Estimates for ideal, clean interfaces

1. Ir(001) coating on LaInO3(100): estimated r2SCAN+rVV10 (remark: this method failed a lab check: a work of adhesion's change between two substrates) work of separation 2.42 J/m²
2. Ti3B4(001)/VIr3(110) stack: estimated r2SCAN+rVV10 work of separation 4.97 J/m²
3. CoGe2(201)/CoSn2(110) stack: estimated r2SCAN+rVV10 work of separation 1.6 J/m²
4. Hf2Si(101)/Ru4Si3(001) stack: estimated r2SCAN+rVV10 work of separation 4.02 J/m²
5. ZnO(10-10)/MnTe(10-12) stack: estimated r2SCAN+rVV10 work of separation 1.01 J/m²
6. Pm-3m RbAu(110) on I4/m Ba2CaWO6(101): estimated r2SCAN+rVV10 work of separation 1 J/m²
7. BaSnF6(11-20)/CuGaS2(101) stack: estimated r2SCAN+rVV10 work of separation 0.34 J/m²
8. NbAs(001)/CsBr(110) stack: estimated r2SCAN+rVV10 (remark: this method failed a lab check: work of separation) work of separation 0.8 J/m²
9. CaSe(100)/KSmS2(0001) stack: estimated r2SCAN+rVV10 work of separation 0.19 J/m²
10. InTe(111)/ScB12(111) stack: estimated r2SCAN+rVV10 work of separation 1.74 J/m²
11. GdAlO3(110)/BaCO3(100) stack: estimated r2SCAN+rVV10 work of separation 1.39 J/m²
12. PdSi(101)/CaZn2P2(0001) stack: estimated r2SCAN+rVV10 (remark: this method failed a lab check: work of separation) work of separation 1.28 J/m²
13. SmRh(111)/InAs(110) stack: estimated r2SCAN+rVV10 (remark: this method failed a lab check: work of separation) work of separation 2.18 J/m²
14. La(001) coating on Nb-terminated NbB2(0001): estimated r2SCAN+rVV10 (remark: this method has passed no lab check, and failed one on pairs that react) work of separation 2.93 J/m²
15. Ni3Sn4(20-1)/Nb6C5(110) stack: estimated r2SCAN+rVV10 work of separation 2.92 J/m²
16. NbRu(101)/tetragonal GeO2(101) stack: estimated r2SCAN+rVV10 (remark: this method failed a lab check: work of separation) work of separation 3.65 J/m²
17. ZnTe(111)A/InP(111)A stack: estimated r2SCAN+rVV10 work of separation 1.08 J/m²
18. Cu2ZnGeTe4(001)/NaErS2(10-14) stack: estimated r2SCAN+rVV10 work of separation 0.54 J/m²
19. LiGa(110)/Ti4O5(101) stack: estimated r2SCAN+rVV10 work of separation 2.42 J/m²
20. P4/mmm NbIr(100) on Pm-3m ZrRu(110): estimated r2SCAN+rVV10 work of separation 4.77 J/m²
21. PdSe2(001)/Ba2CaWO6(110) stack: estimated r2SCAN+rVV10 work of separation 0.69 J/m²
22. Ta3Al2C(100)/Pd4S(001) stack: estimated r2SCAN+rVV10 work of separation 4.97 J/m²
23. I4/mmm SrGa4(101) on P63/mmc BaAgP(10-12): estimated r2SCAN+rVV10 (remark: this method failed a lab check: work of separation) work of separation 1.64 J/m²
24. P6/mmm BaAg5(10-10) on P63/mmc Co(10-11): estimated r2SCAN+rVV10 work of separation 2.25 J/m²
25. Tl(0001) coating on baddeleyite-structured HfO2(001): estimated r2SCAN+rVV10 (remark: this method failed a lab check: a work of adhesion's change between two substrates) work of separation 0.56 J/m²
26. hexagonal NbN(10-10)/CoGe2(110) stack: estimated r2SCAN+rVV10 work of separation 2.09 J/m²
27. P63/mmc Co(10-11) on I4/mmm In(101): estimated r2SCAN+rVV10 work of separation 2.44 J/m²
28. Hf(0001)/CoAl2O4(111) stack: estimated r2SCAN+rVV10 (remark: this method failed a lab check: work of separation) work of separation 2.68 J/m²
29. Ti2GaN(0001)/TiSi2(010) [Cmcm] stack: estimated r2SCAN+rVV10 work of separation 5.2 J/m²
30. Co2FeAl(111)/Ta(111) stack: estimated r2SCAN+rVV10 work of separation 5.23 J/m²
31. Cd(10-10)/TiSi(110) stack: estimated r2SCAN+rVV10 work of separation 1.69 J/m²
32. Ir4Si5(001)/SnSe(010) [Cmcm] stack: estimated r2SCAN+rVV10 (remark: this method failed a lab check: work of separation) work of separation 1.03 J/m²